Within ML-r2SCAN meta-GGA, Ca5Al2Sn (space group I4/mcm) (remark: probably metallic, and in good metals electrons carry most of the heat) is found to have a lower limit of lattice thermal conductivity of 0.579 W/m-K. Within ML-r2SCAN meta-GGA, AsCu2P3Si2 (space group C2) (remark: probably metallic, and in good metals electrons carry most of the heat) is found to have a lower limit of lattice thermal conductivity of 0.86 W/m-K. Within ML-r2SCAN meta-GGA, CuSSb (space group Pmn2_1) (remark: probably metallic, and in good metals electrons carry most of the heat) is found to have a lower limit of lattice thermal conductivity of 0.605 W/m-K. Al2Ba5Sb (space group Cm) was studied in ML-r2SCAN meta-GGA (remark: probably metallic, and in good metals electrons carry most of the heat), where its lower limit of lattice thermal conductivity equals 0.258 W/m-K.